Compound  Space group  Functional  Interband contribution to ε2 at 5 eV
HfScBi2Ge4  P4mm  ML-r2SCAN  9.4
hexagonal LaC12  P6/mmm  ML-r2SCAN+rVV10  2.63
Sr4CSiIn2  P2/m  ML-r2SCAN  4.54
rhombohedral PdRh3Te6  R3  ML-r2SCAN  6.02
Zn5Pd2Al12  Immm  ML-r2SCAN  3.70
rhombohedral Y2Zn3Ni  R-3m  ML-r2SCAN  6.94
monoclinic Ba8FeNi7Pd4  C2/c  ML-r2SCAN  3.96
hexagonal ordered Sr0.5Ca0.5Pd  P-6m2  ML-r2SCAN  4.34
monoclinic Hf4AuIn  C2/m  ML-r2SCAN  8.7
La3Ir7Ga2  R-3m  ML-r2SCAN  8.5
orthorhombic Sm2Mn3Au9P7  Cmmm  ML-r2SCAN  7.86
tetragonal TiZnAu  I4mm  ML-r2SCAN  10.1
monoclinic BaZr4IrPdAu  P2/m  ML-r2SCAN  8.5
Sr2Pt4Sn3Bi  P-4m2  ML-r2SCAN  7.12
monoclinic Mg2Cu2In  C2/m  ML-r2SCAN  3.09
CdRhO4  I41md  ML-r2SCAN+U  3.60
tetragonal Ba2CaTe2  P4/mbm  ML-r2SCAN+rVV10  6.43
tetragonal BaIn2GaAl  P4/nmm  ML-r2SCAN  4.16
cubic AgPd5S8  F-43m  ML-r2SCAN  3.88
Te2Zr2Mg  Cmmm  ML-r2SCAN  9.4
trigonal Ba9Bi3N2  P-3m1  ML-r2SCAN+rVV10  5.90
tetragonal KYbVF6  P4/m  ML-r2SCAN  0.454
orthorhombic SrPd2In  Pna21  ML-r2SCAN+rVV10  4.02
EuMg7In8Pd7  P-62m  ML-r2SCAN  4.26
orthorhombic Mg3Ga9Fe4Rh2  Cmmm  ML-r2SCAN  10.0
tetragonal La2MgBe4  I-4m2  ML-r2SCAN  5.28
tetragonal HfThZn8Pd2Pt2  P42/mnm  ML-r2SCAN  7.80
monoclinic HfCr5C5  P21/m  ML-r2SCAN  12.1
SrCa2IrPt7  I4/mmm  ML-r2SCAN  5.50
tetragonal SrMgAu2Al  I-4m2  ML-r2SCAN  4.30
tetragonal Ti2MnFeRuCu  P4mm  ML-r2SCAN  10.2
orthorhombic Ga8Al4SiAs11  Cmm2  ML-r2SCAN  13.4